Approximate values from a learned model for materials that may not exist (not first-principles results).

ML-r2SCAN gives the (010) facet of strontium orthotellurate [P21/c] a mean of the two principal surface stresses (tension positive) of 0.0 N/m.

ML-r2SCAN predicts that Sn9Sb6Pt10 [R3] has an imaginary part of the dielectric constant due to interband transitions at 1.25 eV of 31.